Estimates from a network trained on simulations for known or invented materials (not calculations)

NbVAu4 in F-43m by ML-r2SCAN => spin polarisation at Fermi level 1 %
PtCu2Au in P4/mmm by ML-r2SCAN => interband ε2 (1.5 eV) 23.5
Hf6TaNb2Te18 in P4mm by ML-r2SCAN+rVV10 => interband ε2 (2 eV) 9.4
Zn5Ge in Cmmm by ML-r2SCAN => interband ε2 (1.25 eV) 37.7
Tb2O2Se in P-3m1 by ML-r2SCAN (remark: 4f levels left out) => estimated least direct gap slope with log volume -2.75 eV
K3LiP2O7 in C2221 by ML-r2SCAN => largest longitudinal g 20 mV m/N
Ba2ZnGe2OS6 in P-421m by ML-r2SCAN => zero point energy 40.5 meV/atom
SrHgSnS4 in Fdd2 by ML-r2SCAN+rVV10 shifted to the HSE06 gap => onset of direct absorption at 10 per μm 3.44 eV
Sr2CoWO6 in C2/m by ML-r2SCAN+U => magnon bandwidth 6.6 meV
NdV2Co12N3 in P-62m by ML-r2SCAN => states at Fermi level 0.579 per eV per atom
Ba2Pd4HfCu3 in P-4m2 by ML-r2SCAN => interband ε2 (0.75 eV) 35.1
Sc15Ga10Fe6Ni4 in C2/m by ML-r2SCAN => log moment slope with log volume 1.29